Estimates for ideal, clean interfaces

[ML-r²SCAN+rVV10] Pm-3m FeRh(111) on Pnma IrGe(011): work of separation W_sep = 3.42 J m⁻²
[ML-r²SCAN+rVV10] orthorhombic PdGe (111) covered by trigonal HfTe2 (0001): work of separation W_sep = 0.92 J m⁻²
[ML-r²SCAN+rVV10] La-ended La2SiO5 (010) with a Ta (110) overlayer (remark: this method failed a lab check: a work of adhesion's change between two substrates): work of separation W_sep = 1.75 J m⁻²
[ML-r²SCAN+rVV10] tetragonal Cu2CdSiTe4 (001) covered by hexagonal VP (10-10) (remark: this method failed a lab check: work of separation): work of separation W_sep = 0.75 J m⁻²